crystal  theory  remark  ΔE$_{c}$ (insulator relative to the semiconductor) [eV]
amorphous Lu0.6Sr0.4O0.79N0.34 on 4H-SiC  ML-r²SCAN with hybrid band edges  a learned potential made the glass; this method failed a lab check  -0.39
a-Al$_{0.5}$Tm$_{0.5}$O$_{0.33}$N$_{0.78}$/GaN interface  ML-r²SCAN with hybrid band edges  a learned potential made the glass; this method failed a lab check; 4f levels left out  0.85
amorphous Tb0.8Ho0.2O1.5 on GaN  ML-r²SCAN with hybrid band edges  a learned potential made the glass; this method failed a lab check; 4f levels left out  1.24
a-Hf$_{0.9}$Si$_{0.1}$O$_{2}$/SiGe interface  ML-r²SCAN with hybrid band edges  a learned potential made the glass; this method failed a lab check  2.14
amorphous Pr0.7Dy0.3O1.09N0.27 on Si3Ge  ML-r²SCAN with hybrid band edges  a learned potential made the glass; this method failed a lab check; 4f levels left out  1.26
amorphous Al0.9Mn0.1O1.55 on GaN  ML-r²SCAN with hybrid band edges  a learned potential made the glass; this method failed a lab check  2.18
amorphous Mg0.5Ti0.5O1.29N0.14 on GaSb  ML-r²SCAN with hybrid band edges  a learned potential made the glass; this method failed a lab check  1.30
a-Hf$_{0.9}$Zr$_{0.1}$O$_{2}$/Ge$_{7}$Sn interface  ML-r²SCAN with hybrid band edges  a learned potential made the glass; this method failed a lab check  3.03